Formula & Space group & Case & Method & Remark & Result \\
\hline
Ca3V10SnC2O20 & Cm, #8 & - & ML-r2SCAN+U & - & mean electron effective mass 10.7 electron masses \\
Ge2Au2N & P-3m1, #164 & - & ML-DFT-r2SCAN & - & estimated band gap 0.00 eV \\
(010) SiSnO4 surface & Cmmm, #65 & from the bulk band edges & ML-DFT-r2SCAN & - & ionization potential 8.04 eV \\
CdFeF4 & Pnc2 & - & ML-r2SCAN+U & - & mean electron effective mass 0.48 electron masses \\
tetragonal PdHg(101) with a MAX-phase Zr2InN(0001) overlayer, lattice match 2 & - & - & ML-r2SCAN+rVV10 & this method failed a lab check & work of separation 3.69 J/m² \\
Nb2AgAu3Se5 & P21/m & - & ML-DFT-r2SCAN & - & estimated band gap 0.00 eV \\
(001) Ba2B2IrAu surface & P4/nmm, #129 & - & ML-DFT-r2SCAN & - & work function 2.78 eV \\
Rb9Na3Al4Te12 & C2, #5 & - & ML-r2SCAN+rVV10 & - & shear modulus 7.5 GPa \\
(10-3) C14H9CuNO5 surface & P21, #4 & from the bulk band edges & ML-r2SCAN+rVV10 & - & ionization potential 5.84 eV \\
(010) AcPaO4 surface & Cmc21, #36 & from the bulk band edges & ML-DFT-HSE06 & - & ionization potential 6.74 eV \\
ZrCo5As2O10 & P21/m, #11 & - & ML-r2SCAN+U and HSE06 & - & electronic permittivity 4.43 \\
(100) InLu4Se3 surface & I4/mmm, #139 & - & ML-r2SCAN+rVV10 & - & surface energy 0.85 J/m² \\